Properties predicted by machine learning (not calculations)

Calculations on CaSnTe2 in R-3m, No. 166 with ML-r2SCAN+rVV10 shifted to the HSE06 gap yield an index of refraction at 589 nm of 4.31. With ML-r2SCAN shifted to the HSE06 gap, we obtain for CeBiP6Se12 in C2/c an index of refraction at 589 nm of 2.96.